Properties predicted by machine learning (not calculations):

[ML-DFT-r2SCAN] amorphous Hf0.53Mg0.38Nb0.09Ox (remark: a learned potential made the glass): static dielectric constant = 17.3
[ML-DFT-r2SCAN] amorphous Ge19P23Se29Te29 (remark: a learned potential made the glass): static dielectric constant = 15.2
[ML-DFT-r2SCAN] amorphous In9Ge91 (remark: a learned potential made the glass): static dielectric constant = 24.9
[ML-DFT-r2SCAN] amorphous Ga0.43Ge0.33P0.24Ox (remark: a learned potential made the glass): static dielectric constant = 7.07
[ML-DFT-r2SCAN] amorphous Ti0.72Si0.21Ga0.07Ox (remark: a learned potential made the glass): static dielectric constant = 18.4
[ML-DFT-r2SCAN] amorphous Ge–Si–Te (8 at.% Ge, 19 at.% Si and 73 at.% Te) (remark: a learned potential made the glass): static dielectric constant = 16.0
[ML-DFT-r2SCAN] amorphous Zn0.71Zr0.2Sr0.09Ox (remark: a learned potential made the glass): static dielectric constant = 15.3
[ML-DFT-r2SCAN] amorphous Si0.35B0.33Al0.32Ox (remark: a learned potential made the glass): static dielectric constant = 4.64
[ML-DFT-r2SCAN] amorphous Ga45Ni36W19 oxide (remark: a learned potential made the glass): static dielectric constant = 10.9
[ML-DFT-r2SCAN] amorphous Ti45Si37Sr18 oxide (remark: a learned potential made the glass): static dielectric constant = 12.5
[ML-DFT-r2SCAN] amorphous Hf-Al-Zr-O-N (cation ratio Hf:Al:Zr = 49:29:22, N/(N+O) = 0.14) (remark: a learned potential made the glass): static dielectric constant = 18.8
[ML-DFT-r2SCAN] amorphous Ge0.62Al0.24Si0.09Ga0.05Ox (remark: a learned potential made the glass): static dielectric constant = 6.54
[ML-DFT-r2SCAN] amorphous Ga–As–S (21 at.% Ga, 25 at.% As and 54 at.% S) (remark: a learned potential made the glass): static dielectric constant = 11.0
[ML-DFT-r2SCAN] amorphous Si80P11B9 oxide (remark: a learned potential made the glass): static dielectric constant = 3.84
[ML-DFT-r2SCAN] amorphous Si28Se56Te16 (remark: a learned potential made the glass): static dielectric constant = 7.05
[ML-DFT-r2SCAN] amorphous Zn91Sc9 oxide (remark: a learned potential made the glass): static dielectric constant = 12.9